Surrogate-model predictions

P4/mmm CuAu(101) on Fm-3m Al(100) by surrogate r2SCAN+rVV10 → ideal work of separation 2.75 J/m²
Pa (101) with a ZrS (001) overlayer by surrogate r2SCAN+rVV10 → ideal work of separation 1.96 J/m²
V3Ge (100) with a ScB2 (11-20) overlayer by surrogate r2SCAN+rVV10 → ideal work of separation 3.91 J/m²
Pm-3m SrHg(111) on Im-3m Li(110) by surrogate r2SCAN+rVV10 → ideal work of separation 1.12 J/m²
ZnSe (100) with a NdSe (100) overlayer by surrogate r2SCAN+rVV10 (remark: this method failed a lab check: work of separation) → ideal work of separation 0.94 J/m²
BaPbO3 (100) with a PbF2 (110) overlayer by surrogate r2SCAN+rVV10 → ideal work of separation 0.74 J/m²
AlInN2 (010) [wurtzite (10-10)] with a Lu (10-11) overlayer by surrogate r2SCAN+rVV10 (remark: this method failed a lab check: work of separation) → ideal work of separation 3.17 J/m²
TiN (001) bonded to Nb2C (01−11) by surrogate r2SCAN+rVV10 (remark: this method has passed no lab check, and failed one on pairs that react) → ideal work of separation 2.9 J/m²
Zr (0001) with a Mo3B2 (201) overlayer by surrogate r2SCAN+rVV10 → ideal work of separation 4.67 J/m²
FeSi (110) with a MgAu (110) overlayer by surrogate r2SCAN+rVV10 (remark: this method failed a lab check: work of separation) → ideal work of separation 2.49 J/m²
BaWO4 (001) with a Zr5Ge3 (10-10) overlayer by surrogate r2SCAN+rVV10 (remark: this method failed a lab check: work of separation) → ideal work of separation 1.39 J/m²
P63/mmc Cr2AlC(0001) on P2/c ScNbO4(110) by surrogate r2SCAN+rVV10 (remark: this method failed a lab check: work of separation) → ideal work of separation 1.99 J/m²
Ca4As2O (001) with a BaSb2O6 (11-20) overlayer by surrogate r2SCAN+rVV10 → ideal work of separation 1.29 J/m²
YSe (100) with a LuMg (110) overlayer by surrogate r2SCAN+rVV10 → ideal work of separation 1.25 J/m²
Pm-3m ScPt3(100) on R-3m NaYS2(0001) by surrogate r2SCAN+rVV10 (remark: this method failed a lab check: work of separation) → ideal work of separation 0.54 J/m²
P42/mnm Ti2N(110) on Pbcn Mo2C(101) by surrogate r2SCAN+rVV10 → ideal work of separation 6.03 J/m²